Values estimated by a neural network (not calculations)

Task: estimate the ML-r2SCAN with hybrid band edges result for the interface between Mg0.8Si0.2O1.2 and 1L-WSe2 (remark: a learned potential made the glass; this method failed a lab check).
Answer: conduction band offset (CBO, Mg0.8Si0.2O1.2 minus WSe2) 2.4 eV